Machine-learning estimates, not calculations

diamond-cubic Ge [Fd-3m], Cr on Ge's site next to Si on Ge's site
functional: ML-predicted HSE06 hybrid DFT
binding energy (Cr_Ge[0] + Si_Ge[0] ⇌ (Cr_Ge-Si_Ge)[0], positive if bound): -0.04 eV

diamond cubic silicon [Fd-3m, No. 227], interstitial iron atom paired with a substitutional arsenic impurity (Fe_i–As_Si)
functional: estimated HSE06 hybrid DFT
binding energy (neutral pair from neutral constituents, positive if bound): 0.09 eV